Compound & Symmetry & Method & Remark & Largest atomic moment [μB] \\
\hline
rhombohedral Er$_2$Fe$_3$Co$_4$B$_6$ & R$\bar{3}$m, no. 166 & ML-r2SCAN meta-GGA & 4f moments left out & 2.05 \\
tetragonal Zr$_3$Nb$_5$Cu$_4$ & P4/mmm, no. 123 & ML-r2SCAN meta-GGA & - & 0.262 \\